Estimated by a model fitted to DFT

Crystal & Functional & Remark & Work per unit area to separate the interface into two free surfaces [J/m^2] \\
\hline
Pm$\bar{3}$m Sr$_3$BiN(110) covered by Fd$\bar{3}$m LiZn(110) & estimated r²SCAN+rVV10 & this method failed a lab check: work of separation & 0.94 \\
Pnma NdBO$_3$(100) covered by R$\bar{3}$m Ba$_3$P$_2$O$_8$(0001) & estimated r²SCAN+rVV10 & - & 0.67 \\